At the ML-HSE06 level, PtRh2S4 (C2/m) shows a predicted energy band gap of 0.0 eV.
At the ML-r2SCAN level, Ta₅Ge (Cmmm, #65) shows a ρ(300 K) of 52 μΩ·cm.
According to ML-r2SCAN+rVV10, ZnBeTe₂ (Pmn2₁, #31) has a G of 32 GPa.
According to ML-r2SCAN, amorphous SiO2/HfO2 with an oxide layer of 75% Sm and 25% Sc (remark: a learned potential made the glass; this method failed a lab check; the HfO2 is largely crystalline) has a ΔV_T of -0.42 V.
At the ML-r2SCAN level, Bi4GaC2S (P-6m2) shows a Drude plasma energy ħΩ_p of 5.2 eV.
At the ML-r2SCAN+rVV10 with HSE06 band edges level, a Nb₂CS₂ contact to 1L-ZrSe₂ (remark: this method failed a lab check) shows a Φ_Bn of 0.7 eV.
At the ML-r2SCANh level, K4LaBi3O8 (Imm2) shows an ε(0) of 17.
At the ML-r2SCAN level, NaSm₃Zr₂Nb₂O₁₄ (P2/c, #13) shows an isotope-pure κ_ph at T = 300 K, averaged over directions (BTE, r2SCAN) of 2.2 W m⁻¹ K⁻¹.
According to ML-HSE06 + SOC, the Si₀.₄₀₆₂₅Ge₀.₅₉₃₇₅/Si heterojunction on a (001) In₀.₁₈₇₅Al₀.₈₁₂₅P substrate (remark: this method failed a lab check) has a conduction band step from Si₀.₄₀₆₂₅Ge₀.₅₉₃₇₅ to Si of -0.5 eV.
According to ML-HSE06, N on O's site in Ba2ZnWO6 (Fm-3m) (remark: further charges may be stable) has an E(-/0) - E_VBM of 1.6 eV.
According to ML-r2SCAN, Sr₄Pt₇Sb₆ (P2/m, #10) has a Drude plasma energy ħΩ_p of 3.4 eV.
At the ML-r2SCAN+rVV10 level, a TaS₂ contact to 1L-h-BN shows a work per unit area to rigidly separate the interface of 0.3 J m⁻².
At the ML-r2SCAN+U and HSE06 level, MgHfBr₆ (R-3, #148) shows an ε(0) of 7.
At the ML-r2SCAN level, amorphous indium aluminum zirconium oxide (In₀.₅₇Al₀.₂₆Zr₀.₁₇O₁.₅₈₅) (remark: a learned potential made the glass) shows a low-frequency dielectric constant of 16.
At the ML-r2SCAN with hybrid band edges level, a-Nb₀.₇Si₀.₃O₂.₃₅ in contact with 1L-WSe₂ (remark: a learned potential made the glass; this method failed a lab check) shows a conduction band discontinuity (Nb₀.₇Si₀.₃O₂.₃₅ relative to WSe₂) of -0.3 eV.
According to ML-r2SCAN with HSE06's shift, amorphous Te-In (39 at.% In, balance Te) (remark: a learned potential made the glass; this method failed a lab check) has a predicted Tauc band gap of 0.9 eV.